These calculated values have been blurred a little, so none is exact

| compound | space group | case | method | result |
|---|---|---|---|---|
| α-Al2O3 | - | Hf_Al-H_i pair | approximate HSE06 | position of the 0/-1 level above the VBM 7.56 eV |
| AlAs | F-43m | tin hopping via vacancies, zinc-blende, on Al's site, paired with a vacancy of Al, charge -2 | approximate r2SCAN | activation energy for migration (in all three dimensions) 2.78 eV |
| cubic Y2O3 | Ia-3 | Ge on Y's site next to Zr on Y's site | approximate HSE06 | binding energy for Ge_Y(+1) + Zr_Y(+1) → Ge_Y–Zr_Y(+2) -0.22 eV |
| wurtzite GaN | - | Sc at a site normally held by Ga in the first coordination shell of one Si atom in place of a host Ga atom | approximate HSE06 | binding energy (positive if they attract) (Fermi level at the valence band's top) -0.33 eV |